ML-r²SCAN predicts that NiAs2 on β-Ga2O3(100) has an interfacial energy γ of 1.67 J m-2. ML-r²SCAN predicts that the (Co_Pt + Pt_Co) defect complex in orthorhombic Pt2CoSe4 (#74) (charge: 0) has a formation energy of a close antisite pair of -0.04 eV. ML-HSE06 with spin–orbit coupling gives InAs/In0.125Ga0.875Sb grown on InP(001) (remark: this method failed a lab check) a conduction band lineup (In0.125Ga0.875Sb measured from InAs) of 0.94 eV. ML-r²SCAN predicts that Sc3AuS (Cmcm) has a Drude plasma energy ħΩ_p of 2.62 eV. ML-r²SCAN gives Mg3Nb4Zn2Cu2Rh5 (P4/mmm) a Drude plasma energy ħΩ_p of 3.40 eV. ML-HSE06 with spin–orbit coupling predicts that AlAs0.25Sb0.75/GaAs0.8125Sb0.1875 on InP(110) (remark: this method failed a lab check) has a valence band lineup (AlAs0.25Sb0.75 measured from GaAs0.8125Sb0.1875) of 0.00 eV. ML-r²SCAN gives largely disordered BaTi on amorphous ZrO2 (remark: a learned potential made the glass; this method failed a lab check) an EWF of 3.51 eV. ML-r²SCAN gives cubic GaAuHf (#216) (remark: without LO-TO splitting) a highest-frequency Γ mode without LO–TO splitting of 181 cm⁻¹. ML-HSE gives a-Ge0.42Al0.41Y0.17O1.71 (remark: a learned potential made the glass) a predicted E_g including tail states of 4.93 eV. ML-r²SCAN gives the (11-1) surface of Gd2ScNb5Si5 (C2/m) a work function φ of 3.50 eV. ML-r²SCAN predicts that orthorhombic CuCoV (#63) has a bulk modulus B_0 of 182 GPa. ML-HSE06 with spin–orbit coupling gives In0.25Ga0.75As/In0.625Al0.25Ga0.125As0.5P0.5 on GaAs(001) (remark: this method failed a lab check) a conduction band lineup (In0.625Al0.25Ga0.125As0.5P0.5 measured from In0.25Ga0.75As) of 0.26 eV. ML-r2SCAN+rVV10 with HSE06 band edges predicts that S vacancy in C6H6MnO6S (Pnma) (remark: further charges may be stable) has a trap level E_t − E_v (+/0) of 0.61 eV. ML-r²SCAN gives trigonal caesium hexafluorotitanate (Cs2TiF6) (#164) a bulk modulus B_0 of 24.1 GPa. ML-HSE06 with spin-orbit coupling predicts that Sc2Cd2Si4Te4O25 (P-1) has a predicted energy gap of 4.36 eV. ML-r²SCAN predicts that amorphous Zn18Te41Se28S13 (remark: a learned potential made the glass) has a total dielectric constant (electronic + ionic) of 22.1. ML-HSE predicts that triclinic RhZnAl7La7Sr16S40 (#2) has an optical permittivity ε_opt of 5.24. ML-r²SCAN gives amorphous Hf86Si14 oxynitride with 16% N (remark: a learned potential made the glass) a total dielectric constant (electronic + ionic) of 18.3. ML-r²SCAN gives a dilute Cu solute in Mg (P63/mmc) an enthalpy of solution from the pure element of 0.34 eV. ML-r2SCAN+rVV10 gives AgMg(110) on NaCl(110) (rock salt structure) (remark: this method failed a lab check) an interface separation energy of 0.44 J m-2. ML-r2SCAN+rVV10 predicts that tetragonal SnNiLa2Se3S3 (#128) has a G of 30.9 GPa. ML-r²SCAN predicts that a neutral missing tantalum atom in cubic W4TaZr (#216) (at the Ta-rich extreme) has an E_form of 4.68 eV. ML-r2SCAN+U gives rhombohedral Ni2Fe3MoTa6O24 (#146) an average electron effective mass of 11.8 m₀. ML-r2SCAN+rVV10 with HSE06 band edges gives monolayer PtS2 supported on Sn(100) (remark: this method failed a lab check) an electron Schottky barrier of 0.75 eV. ML-r²SCAN predicts that Pd and Sc on each other's sites in ScPd2 (P6/mmm) (charge: 0) has a formation energy of a close antisite pair of 2.02 eV. ML-r²SCAN gives trigonal Sn4Zr8CN3 (#164) a predicted energy gap of 0.00 eV. ML-HSE gives monoclinic Ge3TeO8 (#13) a static ε_r of 16.2. ML-r2SCAN+rVV10 predicts that a-LaMgOxNy (La:Mg = 53:47, O:N = 87:13) (remark: a learned potential made the glass) has a mass density (ρ) of 5.17 g/cc. ML-HSE06 with spin–orbit coupling predicts that In0.0625Al0.0625Ga0.875N/Al0.0625Ga0.9375N grown on GaN(10−10) (remark: this method failed a lab check) has a valence band lineup (In0.0625Al0.0625Ga0.875N measured from Al0.0625Ga0.9375N) of 0.05 eV. ML-r²SCAN gives copper containing dissolved bismuth at 850 kelvin a segregation free energy at grain boundaries (ΔF_seg) of -1.01 eV. ML-r2SCAN+rVV10 predicts that Hf(0001) on Ga-ended Ti2GaC(0001) (211 MAX structure) (remark: this method failed a lab check) has an interface separation energy of 3.84 J m-2. ML-r²SCAN gives a-Lu0.64Zr0.36O1.68 (remark: a learned potential made the glass) a total dielectric constant (electronic + ionic) of 18.2.